Properties predicted by machine learning for possibly hypothetical materials (not simulated directly).

[ML-r2SCAN] Rh4Zn2GeSi (P4/mmm): bulk modulus K = 220 GPa
[ML-r2SCAN+rVV10] Cd2K4Rb2Se9Zn4 (Pnma): bulk modulus K = 30.2 GPa